ML phosphorene supported on Ti₃C₂Cl₂ by ML-r²SCAN+rVV10 -> unrelaxed work of separation 0.3 J/m²
HfSnO4 [P-421m], (110) surface by ML-DFT-r2SCAN -> surface energy 1.4 J/m2
non-crystalline cobalt-germanium-antimony-selenium (55 at.% Co, 5 at.% Ge, 8 at.% Sb and 32 at.% Se) by ML-r²SCAN+D3 (remark: a learned potential made the glass) -> formation energy -1.0 eV/atom
cubic F6 Hg1 K2 Zn1 [#225] by ML-DFT-r2SCAN -> electron effective mass 0.5 m_e
triclinic CaGe₂O₅, substitutional Li on the Ca site (LiCa) by ML-DFT-HSE06 (remark: further charges may be stable) -> transition level above valence band (0/-1) 1.0 eV
cubic Ga4 O11 V2 [#198] by ML-PBE0 -> static dielectric constant 9
orthorhombic Mg2 O4 Pt1 [#74] by ML-GW (G₀W₀@r²SCAN) -> predicted band gap 3.4 eV
Li2MnSiS4 [P-1], (001) surface by ML-r²SCAN+rVV10 -> ionization potential 5.7 eV
monoclinic Mo1 Ni1 O6 Ti1 [#15] by ML-r²SCAN+U -> formation energy -2.2 eV/atom
Ag3GaSiO5 [C2/c] by ML-DFT-r2SCAN -> static dielectric constant 10
hexagonal Re [#194], F at infinite dilution by ML-DFT-r2SCAN -> heat of solution from its element 0.8 eV
Na2Ho4ZrScTe10 [Pm] by ML-DFT-r2SCAN -> plasma frequency 1.5 eV
vanadium in nickel at 550 K by ML-DFT-r2SCAN -> free energy of segregation to grain boundaries -0.2 eV
orthorhombic Ce2 Si3 V3 [#72] by ML-DFT-r2SCAN -> formation energy -0.6 eV/atom
hexagonal As1 Au1 K2 Mg1 [#194] by ML-DFT-r2SCAN -> hole mass 1.2 m_e
orthorhombic Ba1 Pb2 S6 Sr1(0 1 0) [#31] by ML-DFT-r2SCAN -> ionization potential 5.6 eV
orthorhombic Ba2 Co1 Cu2 La1 O7 [#46] by ML-r²SCAN+U and HSE06 -> electronic permittivity 5.0
Na₀.₅K₀.₅NbO₃/Pb₀.₅Sr₀.₅SnO₃ heterojunction grown on Ba₀.₅Pb₀.₅ZrO₃(001) by an ML model of a dielectric-dependent hybrid with spin–orbit coupling (remark: this method failed a lab check) -> electron barrier from the first layer into the second 0.4 eV
Sb3Be on amorphous HfSiO4 by ML-DFT-r2SCAN (remark: a learned potential made the glass) -> unrelaxed work of separation 0.8 J/m²
orthorhombic As2 Mn1 O8 S1 [#18] by ML-DFT-HSE06 -> shear modulus 24 GPa
monoclinic Bi1 Cu1 O2(1 1 2̄) [#11], from the bulk band edges by ML-r²SCAN+rVV10 -> ionization potential 4.6 eV
Ba in Ti at 850 K by ML-DFT-r2SCAN -> free energy of segregation to grain boundaries -0.6 eV
monoclinic O4 Pb1 Rb4 [#14] by ML-DFT-r2SCAN -> hole mass 17 m_e
MgAl2TeS3 [P-1] by ML-r²SCAN+rVV10 -> shear modulus 18 GPa
CdAl3Sb5 [R32], (0001) surface by ML-r²SCAN+rVV10 -> ionization potential 4.7 eV
monoclinic Ge1 Li1 S1 Se1 [#14] by ML-DFT-r2SCAN -> hole mass 1.1 m_e
monoclinic Al4 In1 N5 [#4] by ML-TASK -> predicted band gap 4.2 eV
orthorhombic Ag1 In1 Nb2 Zn8 [#65] by ML-DFT-r2SCAN -> predicted band gap 0.0 eV
monoclinic La2 O5 Pb1(2 0 1̄) [#15] by ML-r²SCAN+rVV10 -> ionization potential 5.9 eV
monoclinic Cs1 Ga2 O16 P5 [#7], Cs vacancy (VCs) by ML-r²SCAN with HSE06 band edges (remark: further charges may be stable) -> transition level above valence band (+1/0) 0.5 eV
tetragonal Ac2 Ge3 Ni4 Sb1 [#115] by ML-DFT-r2SCAN -> plasma frequency 4.1 eV
cubic Ba1 Ca4 La3 [#217] by ML-DFT-r2SCAN -> shear modulus 11 GPa